Machine-learning estimates, not calculations

{"compound": "TmTl (100) on top of NdGa2 (0001)", "method": "ML-predicted r2SCAN+rVV10", "work of separation [J/m²]": 2.65}